A fitted model's guesses for possibly hypothetical materials (not first-principles results).

Compound & Space group & Case & Method & Result \\
\hline
Al & - & dilute Te impurity & ML-r2SCAN meta-GGA & heat of solution from its element 1.79 eV \\
AlGaSbPS$_4$ & No. 23 & - & ML-r2SCAN meta-GGA & electronic permittivity by r2SCAN 6.18 \\